# Surrogate-model predictions (not first-principles results)

[ML-r2SCAN] Ag2Cr2O7 (P-1), neutral Ag vacancy, Ag-rich: E_form = 1.59 eV
[ML-r2SCANh] PtTi2O6 (Pnc2): predicted VBM–CBM gap = 2.33 eV
[ML-HSE06 + spin-orbit coupling] junction between Al0.75Ga0.25As0.4375P0.5625 and ZnS0.6875Te0.3125, (110) orientation, at the in-plane lattice constant of GaAs (remark: this method failed a lab check): conduction band lineup (ZnS0.6875Te0.3125 measured from Al0.75Ga0.25As0.4375P0.5625) = -0.11 eV
[ML-r2SCAN] amorphous SiO2/HfO2 with an oxide layer of 75% Pr and 25% Na (remark: a learned potential made the glass; this method failed a lab check; the HfO2 is largely crystalline): ΔVT = -0.948 V
[ML-r2SCAN+rVV10] Rb2MnCr2Se6 (C2/m): CBM effective mass = 1.31 m_0
[ML-r2SCAN] NaCd2Ga2AgS6 (100) (C2), from the bulk band edges: E_vac − E_VBM = 6.05 eV
[ML-r2SCAN] Pa9Ta4Ge3N13 (P3m1): shear modulus G = 103 GPa
[ML-r2SCAN] Sr8Ni (Fm-3m): average linear thermal expansion coefficient at 300 K = 18.5 ×10⁻⁶ K⁻¹
[ML-r2SCAN] Sr3Sc4O9 (02-27) (R-3m): surface formation energy = 1.18 J/m²
[ML-HSEsol] Ca2Cu2CoO2S2 (C2): predicted VBM–CBM gap = 2.65 eV
[ML-HSE06] B10H13BrCl2O4 (P21): predicted VBM–CBM gap = 5.61 eV
[ML-r2SCAN+rVV10] YCuFeO4 (100) (P2/m): E_vac − E_VBM = 5.58 eV
[ML-r2SCAN] Ta6WMo5 (Immm): unscreened plasma frequency = 7.16 eV
[ML-r2SCAN+U] MgPO3 (Imma): incompressibility = 105 GPa
[ML-r2SCAN+rVV10] Ba8CoRu3Rh4C4 (P4/mmm): unscreened plasma frequency = 2.69 eV
[ML-r2SCAN+rVV10] amorphous Sb47As22Te31 (remark: a learned potential made the glass): per-atom formation energy = 0.08 eV per atom
[ML-LDA] Ti3Nb3P2 (I-42m): incompressibility = 190 GPa
[ML-r2SCAN] KYHP3O10 (P-1): incompressibility = 43.1 GPa
[ML-r2SCAN with hybrid band edges] amorphous Ga0.5Si0.5O1.5N0.17 on 4H-SiC (remark: a learned potential made the glass; this method failed a lab check): conduction band offset (Ga0.5Si0.5O1.5N0.17 relative to 4H-SiC) = 0.52 eV
[ML-HSE06 + spin-orbit coupling] junction between AlAs0.5625Sb0.4375 and In0.4375Al0.25Ga0.3125As0.4375Sb0.5625, (110) orientation, at the in-plane lattice constant of InP (remark: this method failed a lab check): conduction band lineup (In0.4375Al0.25Ga0.3125As0.4375Sb0.5625 measured from AlAs0.5625Sb0.4375) = -0.25 eV
[ML-r2SCAN] Ni2PtAu (P4/mmm): incompressibility = 201 GPa
[ML-r2SCAN] amorphous SiO2/HfO2 with an oxide layer of 75% Be and 25% U (remark: a learned potential made the glass; this method failed a lab check; the HfO2 is largely crystalline): ΔVT = 0.041 V
[ML-r2SCAN] RuSb (10-10) (P63/mmc): surface formation energy = 1.19 J/m²
[ML-r2SCAN] amorphous Ni38N30Si32 (remark: a learned potential made the glass): gravimetric density = 5.33 g/cm^3